Crystal & Symmetry & System & Theory & Remark & ε(0/+1) − E_v [eV] \\
\hline
Lu2Zr2O7 & Amm2, No. 38 & Be atom occupying a Zr lattice site & ML-HSE06 & further charges may be stable & 0.99 \\
Ag5Cu3HP4O16 & C2/c, No. 15 & Li in an interstitial position & ML-r2SCAN with HSE06 band edges & further charges may be stable & 2.17 \\
BaInSiH & P3m1, No. 156 & Si vacancy & ML-r2SCAN with HSE06 band edges & further charges may be stable & 0.33 \\
ZnS & P63mc & Zn on S's site & ML-HSE06 & further charges may be stable & 2.05 \\
Ru3Al2Si3 & P-1, No. 2 & Dy atom occupying a Ru lattice site & ML-r2SCAN with HSE06 band edges & further charges may be stable; 4f levels left out & 0.19 \\
Ge3N4 & P63/m, No. 176 & Sb atom occupying a Ge lattice site & ML-r2SCAN with HSE06 band edges & further charges may be stable & 3.01 \\
AgCuS & Pnma, No. 62 & Mg atom occupying a Cu lattice site & ML-HSE06 & further charges may be stable & 1.17 \\
SrBe3O4 & P-43m, No. 215 & Be self-interstitial & ML-r2SCAN with HSE06 band edges & further charges may be stable & 5.30 \\
BaCO3 & Pnma, No. 62 & N atom occupying an O lattice site & ML-HSE06 & further charges may be stable & 0.60 \\
NaCa2Si3O8(OH) & P-1, No. 2 & As atom occupying a Si lattice site & ML-HSE06 & further charges may be stable & 3.95 \\
CaO2 & C2/c & interstitial H & ML-HSE06 & further charges may be stable & 1.03 \\
Cu2CdSiSe2S2 & C2 & Pd on Cd's site & ML-DD-RSH-CAM & further charges may be stable & 0.58 \\
K2AgSb & Cmcm, No. 63 & Ni atom occupying an Ag lattice site & ML-r2SCAN+rVV10 with HSE06 band edges & further charges may be stable & 0.25 \\
K2In2Te3 & C2/m, No. 12 & In self-interstitial & ML-HSE06 & further charges may be stable & 1.30 \\
V2Te2O9 & P21/c, No. 14 & As atom occupying an O lattice site & ML-HSE06 & further charges may be stable & 2.26 \\
Zn4TeSe3 & R3m, No. 160 & Sr atom occupying a Zn lattice site & ML-r2SCAN+rVV10 with HSE06 band edges & further charges may be stable & 0.01 \\